* amorphous Zr0.7Sn0.3O2/4H-SiC: ML-r²SCAN with hybrid band edges (remark: a learned potential made the glass; this method failed a lab check) electron barrier -0.3 eV
* amorphous Ba2Ga2O5/SiGe3: ML-r²SCAN with hybrid band edges (remark: a learned potential made the glass; this method failed a lab check) electron barrier 1.5 eV
* amorphous NdTaO4/Ge: ML-r²SCAN with hybrid band edges (remark: a learned potential made the glass; this method failed a lab check; 4f levels left out) electron barrier 2.4 eV
* amorphous Zr0.6Hf0.4O2 on SiGe: ML-r²SCAN with hybrid band edges (remark: a learned potential made the glass; this method failed a lab check) electron barrier 1.7 eV